At the ML-r²SCAN level, GaS (gallium(II) sulfide) [No. 44] (at T = 300 K) shows an isotopically pure lattice thermal conductivity of 20.8 W/(m K).
According to ML-r²SCAN, the Ag host with Y solute at T = 400 K has a free energy of segregation to grain boundaries of -0.48 eV.
At the ML-evGW0 level, Cs2KTlCl4 [P2/m] shows a predicted band gap of 6.62 eV.
According to ML-r²SCAN, a-Zr₅₂Fe₄₂Sn₆ (remark: a learned potential made the glass) has a formation energy of 0.03 eV/atom.
At the ML-HSE06 level, a K_{Ca} center in calcium magnesium germanide (CaMgGe) [No. 62] (remark: further charges may be stable) shows a transition level above valence band (0/-1) of 0.00 eV.
According to ML-r2SCAN+rVV10 with HSE06 band edges, Si (111)/NdNbO₄ (110), fit 2 (remark: 4f levels left out) has a valence offset (film less substrate) of 2.97 eV.
At the ML-r²SCAN level, AlCrRh₁₆U₂V₃ [No. 139] shows a plasma frequency of 3.59 eV.
At the ML-r2SCAN+rVV10 with HSE06 band edges level, a Cl_{S} center in As₂S₃ (arsenic(III) sulfide) [No. 2] (remark: further charges may be stable) shows a transition level above valence band (0/-1) of 1.59 eV.
According to ML-r2SCAN+rVV10, amorphous S60Si21Te19 (remark: a learned potential made the glass) has a density of 2.77 g/cm³.
At the ML-r²SCAN level, a neutral V_{Se} center in strontium magnesium selenide (SrMgSe₂) [No. 216] (in the selenium-rich limit) shows a defect formation energy of 4.27 eV.
At the ML-r2SCAN with HSE06 band edges level, Er on 6H-SiC(000-1) (remark: this method failed a lab check; 4f levels left out) shows an electron barrier of 1.95 eV.
At the ML-r2SCAN+rVV10 with HSE06 band edges level, PdS₂ (001) with a TbHg (100) overlayer (remark: this method failed a lab check; 4f levels left out) shows an electron barrier of 0.31 eV.
According to ML-r²SCAN, AgBS₂ [No. 4] has a mean lattice thermal conductivity with one isotope of each element at 300 K by the Boltzmann equation in r2SCAN of 0.68 W/(m K).
According to ML-HSE06+SOC, the Al₀.₃₇₅Ga₀.₆₂₅As₀.₈₁₂₅Sb₀.₁₈₇₅/GaPSb (Sb content 18.75%) heterojunction, pseudomorphic on GaAs(001) (remark: this method failed a lab check) has a hole barrier from the first layer into the second of 0.11 eV.
According to ML-r2SCAN+rVV10, a-Si₇₀N₁₇O₆H₇ (density 2.529 g/cm³) (remark: a learned potential made the glass) has a formation energy of -0.35 eV/atom.
According to ML-r2SCAN+rVV10, a-(Al₂O₃)₀.₄₂₉(SiO₂)₀.₄₄₃(SrO)₀.₁₂₉ (remark: a learned potential made the glass) has a formation energy of -3.15 eV/atom.
According to ML-r2SCAN+U, calcium aluminum gallium oxide (Ca₃Al₄Ga₂O₁₂) [No. 10] has a predicted band gap of 4.52 eV.
According to ML-r2SCAN on a learned potential's paths, carbon diffusion via vacancies in C₁₈H₂₀N₂ [No. 14] (ion charge: 2, path: the easiest) has a migration barrier of 0.96 eV.
According to an ML model of the study of a defect (r2SCAN+rVV10, against HSE06's band edges), a Cu_{Zn} center in AsInSe₄Zn₄ [No. 160] (remark: further charges may be stable) has a defect's formation energy in mid-gap, under the growth that favours it of 0.14 eV.
According to ML-r2SCAN+rVV10, Mg (0001) on InGaN₂ (010) [wurtzite (10-10)] (remark: this method failed a lab check) has a work of separation of 2.12 J/m².
According to ML-r²SCAN, copper titanium oxide (Cu₂TiO₄) [No. 14] (at T = 300 K) has an isotopically pure lattice thermal conductivity of 6.4 W/(m K).
According to an ML model of the study of adsorption in HSE06 (starting from r2SCAN's structures), the (10-10) surface plane of zirconium ruthenium silicide (Zr₂RuSi₃) [No. 194] has an adsorption energy of Cl by HSE06 of -2.24 eV.
At the ML-r²SCAN level, amorphous Sb60Ta31Al9 oxynitride with 39% N (remark: a learned potential made the glass) shows a formation energy of -1.58 eV/atom.
At the ML-r²SCAN level, amorphous Ga47Ti32La21 oxide (remark: a learned potential made the glass) shows a formation energy of -2.86 eV/atom.
According to ML-r2SCAN+rVV10 with HSE06 band edges, Li₃P (0001) with a Dy (10-10) overlayer (remark: this method failed a lab check; 4f levels left out) has an electron barrier of -0.23 eV.
At the ML-HSE06+SOC level, ordered MgSiAs₁.₅P₀.₅ [No. 139] shows a mean electron mass of 0.32 electron masses.
According to ML-r2SCAN and r2SCAN+rVV10, strontium calcium magnesium phosphide (SrCaMgP₂) [No. 36] has an electronic permittivity of 7.09.
According to ML-r2SCAN+rVV10, amorphous Zr67Ni33 oxide (remark: a learned potential made the glass) has a density of 5.61 g/cm³.
According to ML-HSE06+SOC, the GaAs₀.₂₅P₀.₅Sb₀.₂₅/Al₀.₈₇₅Ga₀.₁₂₅As₀.₇₅Sb₀.₂₅ heterojunction, pseudomorphic on GaAs(001) (remark: this method failed a lab check) has an electron barrier from the first layer into the second of -0.24 eV.
At the ML-r²SCAN level, a-Sb₄₉Te₂₂S₂₉ (remark: a learned potential made the glass) shows a static dielectric constant of 35.7.
According to ML-r²SCAN, the N–H antisite pair in C₂H₅NO [No. 161] (charge: 0) has an energy to exchange two nearby atoms of 0.75 eV.
According to ML-r2SCAN+rVV10 with HSE06 band edges, the interface between Os (0001) and zircon-structured ZrSiO₄ (100) has an electron barrier of 2.38 eV.